an ML model of a learned potential predicts that glassy Al₀.₅₈Y₀.₄₂OxNy (N/(N+O) = 0.4) has a density (d) of 4.07 g/cm³.
ML-r2SCAN+rVV10 predicts that the Ag (111)/Si-terminated X1 oxyorthosilicate-type La₂SiO₅ (010) interface (remark: this method failed a lab check) has an interfacial work of separation of 0.64 J m-2.
ML-r2SCAN with hybrid band edges predicts that the 4H-SiC–a-Si₀.₉Ti₀.₁O₁.₇₁P₀.₁₉ interface (remark: a learned potential made the glass; this method failed a lab check) has a conduction-band offset ΔEc (barrier for electrons) of 2.46 eV.
an ML model of a dielectric-dependent hybrid + SOC gives a La₀.₅Y₀.₅InO₃/KNbO₃ heterostructure grown on LSAT(001) (remark: this method failed a lab check) a conduction band discontinuity ΔEc (positive if higher in KNbO₃) of -2.22 eV.
ML-DFT-r2SCAN gives Rb₇Nb(BO₃)₆ [R3̄] (temperature: 300 K) an isotopically pure lattice thermal conductivity of 0.64 W m⁻¹ K⁻¹.
ML-DFT-r2SCAN gives a (101̄2)-oriented Hf₅Sn₄ surface [P6₃/mcm] a vacuum work function of 4.03 eV.
ML-DFT-r2SCAN predicts that LiBi₂AlO₆ [R3] has a mh* of 3.08 m_0.
ML-DFT-r2SCAN gives glassy Si₀.₅₄Ta₀.₄Mg₀.₀₆O₂.₁₄ (remark: a learned potential made the glass) an energy of formation of -2.93 eV per atom.
ML-r2SCAN+rVV10 with HSE06 band edges gives Fm-3m LiCl(100) on R-3m Ca3As2O8(01-12) a valence band discontinuity ΔEv (positive if higher in LiCl) of 0.31 eV.
an ML model of a dielectric-dependent hybrid + SOC gives K0.5Na0.5TaO3/Sr0.5Pb0.5ZrO3 on SrZrO3(001) (remark: this method failed a lab check) a conduction band discontinuity ΔEc (positive if higher in Sr₀.₅Pb₀.₅ZrO₃) of 1.41 eV.
ML-DFT-r2SCAN gives Ra₂BNbO₆ [C2/m] an electron effective mass of 1.33 m_0.
ML-DFT-HSE06 gives N on Sb's site in RhSb2 [P21/c] (remark: further charges may be stable) an E(0/−) - E_VBM of 0.23 eV.
ML-DFT-r2SCAN gives a (110)-oriented U₂W₃Au₄ surface [P2₁/c] a vacuum work function of 4.03 eV.
ML-r2SCAN, with HSE06's ε∞ predicts that Bi₂NiGeO₆ [R3] has a static dielectric constant κ of 33.7.
ML-r2SCAN with HSE06 band edges gives Cl on O's site in Nb2Te4O13 [P-1] (remark: further charges may be stable) an E(+/0) - E_VBM of 3.13 eV.
ML-DFT-r2SCAN predicts that MoSi [P6₃mc] has a ΔHf of -0.26 eV per atom.
ML-DFT-r2SCAN gives BaPdF₄ [Fddd] an electron effective mass of 6.3 m_0.
ML-HSE06 + SOC predicts that an InGaAs (75% In)/In₀.₇₅Ga₀.₂₅As₀.₁₈₇₅P₀.₈₁₂₅ heterostructure grown on GaSb(001) (remark: this method failed a lab check) has a conduction band discontinuity ΔEc (positive if higher in In₀.₇₅Ga₀.₂₅As₀.₁₈₇₅P₀.₈₁₂₅) of 0.39 eV.
ML-r2SCAN+rVV10 gives NiMn₃Te₄ [Pmn2₁] a predicted energy band gap of 0.00 eV.
ML-DFT-HSE06 predicts that a (101̄4)-oriented TlTmSe₂ surface [R3̄m] (from the bulk band edges) (remark: 4f levels left out) has a valence band maximum below the vacuum level of 4.27 eV.
ML-DFT-r2SCAN predicts that a-SiO₂/a-HfO₂ (oxide layer: 50% Nb + 50% Ta) (remark: a learned potential made the glass; this method failed a lab check; the HfO2 is largely crystalline) has a shift in threshold voltage of -0.224 V.
ML-DFT-r2SCAN predicts that Zr8NbSb2 [P-3m1] has a plasma frequency of 2.61 eV.
ML-DFT-r2SCAN predicts that a (311)-oriented ordered SrZr₀.₅Ti₀.₅O₃ surface [Fm3̄m] has a valence band maximum below the vacuum level of 5.46 eV.
an ML model of a dielectric-dependent hybrid + SOC predicts that a SrTiO₃/CaHf₀.₂₅Sn₀.₇₅O₃ heterostructure grown on SrTiO₃(001) (remark: this method failed a lab check) has a conduction band discontinuity ΔEc (positive if higher in CaHf₀.₂₅Sn₀.₇₅O₃) of 1.42 eV.
ML-DFT-r2SCAN predicts that Au alloyed with Cl (T = 650 K) has a ΔG_seg (bulk → GB) of -0.52 eV.
ML-HSE06, on the structure from r2SCAN predicts that Ti₆Ge₇O₂₆ [F222] has a high-frequency dielectric constant (HSE06) of 4.08.
ML-r2SCAN+rVV10 predicts that Cs₂Li₂GeO₄ [Ibam] has a rigidity modulus of 23.2 GPa.
ML-r2SCAN+rVV10 predicts that Cmc21 SrBi2Ta2O9(100) on I41/a CaMoO4(001) (remark: this method failed a lab check) has an interfacial work of separation of 1.27 J m-2.
ML-DFT-r2SCAN predicts that Mg₆CuGa₂ [P6̄2m] has a rigidity modulus of 29.9 GPa.
ML-r2SCAN+rVV10 with HSE06 band edges gives Cu₂CdSnTe₄ (101) with a MoO₃ (100) overlayer a valence band discontinuity ΔEv (positive if higher in MoO₃) of -2.69 eV.
ML-DFT-r2SCAN predicts that largely disordered Zr3Ti on amorphous ZrO2 (remark: a learned potential made the glass) has a W_sep (unrelaxed) of 4.60 J m-2.
ML-DFT-r2SCAN predicts that a-SiO₂ with a Ta₃Pt metal gate (remark: a learned potential made the glass) has a W_sep (unrelaxed) of 2.05 J m-2.